A fitted model's guesses for possibly hypothetical materials (not first-principles results).

At the ML-r2SCAN+rVV10 level, RaH3C6O6 [Pna2_1] shows an electron band mass of 6 mₑ.
At the ML-r2SCAN+rVV10 level, the rubidium sodium cadmium selenide RbNaCdSe2 [I-4m2] shows an electron band mass of 0.21 mₑ.
At the ML-r2SCAN+rVV10 level, Sr3Mn2(CN2)5 [C2/m] shows an electron band mass of 1.7 mₑ.
According to ML-r2SCAN+rVV10, LaPSSe3 [P-1] has an electron band mass of 1.0 mₑ.
According to ML-DFT (r2SCAN), the strontium lead tantalum oxide Sr7PbTa32O88 [P312] has an electron band mass of 3 mₑ.
At the ML-r2SCAN+rVV10 level, LuBiBr6 [C2] shows an electron band mass of 1.9 mₑ.
According to ML-HSE06 with spin-orbit coupling where it matters, over all directions, CuIn2AsTe2 [Cm] (carriers: electrons) has an electron band mass of 0.07 mₑ.
At the ML-DFT (r2SCAN) level, BaNdGaO4 [I4mm] shows an electron band mass of 0.6 mₑ.
According to ML-r2SCAN+rVV10, B6H8N6 [C2/c] has an electron band mass of 1.5 mₑ.
According to ML-r2SCAN+rVV10, the barium hafnium sulfide Ba2HfS5 [P2] has an electron band mass of 0.6 mₑ.
At the ML-r2SCAN+rVV10 level, C10H8Br2CdN2 [Pban] shows an electron band mass of 4 mₑ.
At the ML-r2SCAN+rVV10 level, Sr4UHSe2Br6 [R-3m] shows an electron band mass of 1.2 mₑ.